# ML estimates for known or invented materials (not simulated directly)

Compound, Space group, Method, Excess of the least direct gap over the band gap by DD-r2SCANH [eV]
Na2O, Fd-3m, ML-DD-r²SCANH with spin-orbit coupling, 0.002
YAlSe3, P1, ML-DD-r²SCANH with spin-orbit coupling, 0.115
Na2HgCl4, Cmmm, ML-DD-r²SCANH with spin-orbit coupling, 0.057
SrMn3IrO6, P63/m, ML-DD-r²SCANH with spin-orbit coupling, 0.040